Estimated by a model fitted to DFT

1. GaAs, K_i–Sb_Ga pair: ML-HSE06 (remark: shallow levels aren't counted) (3+/+) charge transition level above the VBM 1.08 eV
2. zinc-blende GaP (F-43m), vacancy of P next to interstitial Be: surrogate HSE06 (remark: shallow levels aren't counted) (+/−) charge transition level above the VBM 1.32 eV
3. monoclinic HfO2 (P21/c), Br on O's site next to Zr on Hf's site: surrogate HSE06 (remark: shallow levels aren't counted) (3+/+) charge transition level above the VBM 0.78 eV
4. ZnO, F_i–P_O pair: surrogate HSE06 (remark: shallow levels aren't counted) (+/0) charge transition level above the VBM 1.25 eV
5. 2H-MoS2 (P63/mmc), Be on Mo's site next to a vacancy of Mo: estimated HSE06 (remark: shallow levels aren't counted) (−/2−) charge transition level above the VBM 0.73 eV
6. 4H-SiC, Co_i–As_C pair: surrogate HSE06 (remark: shallow levels aren't counted) (+/0) charge transition level above the VBM 2.51 eV
7. baddeleyite (ZrO2), Ga_Zr–Be_Zr pair: surrogate HSE06 (remark: shallow levels aren't counted) (−/3−) charge transition level above the VBM 1.88 eV
8. β-Si3N4 (P6_3/m, hexagonal), Si_N–Sc_Si pair: estimated HSE06 (remark: shallow levels aren't counted) (+/0) charge transition level above the VBM 2.13 eV
9. hexagonal La2O3, Zr_La–In_La pair: ML-estimated HSE06 (remark: shallow levels aren't counted) (2−/3−) charge transition level above the VBM 4.95 eV
10. MgO (Fm-3m), B on Mg's site next to interstitial vanadium (V, which isn't a vacancy): ML-predicted HSE06 (remark: shallow levels aren't counted) (−/2−) charge transition level above the VBM 6.44 eV
11. cubic Y2O3 (Ia-3, cubic), N_O–Lu_Y pair: ML-predicted HSE06 (remark: shallow levels aren't counted) (4+/2+) charge transition level above the VBM 1.26 eV
12. anatase (TiO2), Si_Ti–Al_Ti pair: ML-HSE06 (remark: shallow levels aren't counted) (0/−) charge transition level above the VBM 0.87 eV